Estimates for ideal, clean interfaces

surrogate r2SCAN+rVV10 gives Pnma NiGe(101) on R-3m PtCoO2(01-12) a work of separation per unit area of 2.33 J/m².
surrogate r2SCAN+rVV10 predicts that V3B4 (001) on CaAgAs (10-10) (remark: this method failed a lab check: work of separation) has a work of separation per unit area of 2.81 J/m².
surrogate r2SCAN+rVV10 predicts that LaOCl (001) on LiZnP (110) has a work of separation per unit area of 0.29 J/m².
surrogate r2SCAN+rVV10 predicts that Pm-3m SrMg(111) on Pm-3m AuZn(111) has a work of separation per unit area of 2.7 J/m².
surrogate r2SCAN+rVV10 predicts that V3Ge (100) on Au (100) has a work of separation per unit area of 3.33 J/m².
surrogate r2SCAN+rVV10 predicts that AuBr (001) on Ba2CaWO6 (110) has a work of separation per unit area of 0.43 J/m².
surrogate r2SCAN+rVV10 predicts that TiGe2 (010) on KF (100) (remark: this method failed a lab check: work of separation) has a work of separation per unit area of 0.34 J/m².
surrogate r2SCAN+rVV10 predicts that YIr2 (100) on DyCl3 (001) (remark: this method failed a lab check: work of separation) has a work of separation per unit area of 1.19 J/m².
surrogate r2SCAN+rVV10 predicts that KAgO (101) on AlN (11-20) has a work of separation per unit area of 1.05 J/m².
surrogate r2SCAN+rVV10 predicts that CaCN2 (01-12) on NaLuS2 (10-14) has a work of separation per unit area of 0.57 J/m².
surrogate r2SCAN+rVV10 predicts that NdHg (111) on HfMo2 (111) has a work of separation per unit area of 3.78 J/m².
surrogate r2SCAN+rVV10 gives WC (10-10) on CrN (100) (remark: this method failed a lab check: work of separation) a work of separation per unit area of 2.52 J/m².
surrogate r2SCAN+rVV10 predicts that Pm-3m CuAu3(110) on F-43m InP(110) (remark: this method failed a lab check: work of separation) has a work of separation per unit area of 1.86 J/m².
surrogate r2SCAN+rVV10 predicts that I4/mmm VNi3(112) on Fdd2 PtF4(100) (remark: this method failed a lab check: work of separation) has a work of separation per unit area of 2.92 J/m².
surrogate r2SCAN+rVV10 gives Cu (110) on HfTe5 (021) a work of separation per unit area of 1.33 J/m².
surrogate r2SCAN+rVV10 predicts that TaN (10-10) [P-6m2] on Ag2BaS2 (0001) (remark: this method failed a lab check: work of separation) has a work of separation per unit area of 0.71 J/m².
surrogate r2SCAN+rVV10 gives cubic La (111) on FePt (101) a work of separation per unit area of 3.4 J/m².
surrogate r2SCAN+rVV10 predicts that TaSe3 (001) on Nb2Se3 (10-1) has a work of separation per unit area of 0.64 J/m².
surrogate r2SCAN+rVV10 predicts that Cr (110) on CuAlS2 (110) (remark: this method failed a lab check: work of separation) has a work of separation per unit area of 2.04 J/m².
surrogate r2SCAN+rVV10 predicts that BaNbO3 (100) on PrCd (100) has a work of separation per unit area of 2.04 J/m².
surrogate r2SCAN+rVV10 predicts that LaZn5 (10-10) on YP (100) has a work of separation per unit area of 1.54 J/m².
surrogate r2SCAN+rVV10 predicts that LaGa2 (0001) on TiSb2 (110) has a work of separation per unit area of 2.15 J/m².
surrogate r2SCAN+rVV10 gives P41212 Ti5Si4(001) on I4/mcm Hf2Si(001) a work of separation per unit area of 4.02 J/m².
surrogate r2SCAN+rVV10 predicts that cubic CuI (100) on LiRhO2 (10-14) has a work of separation per unit area of 0.81 J/m².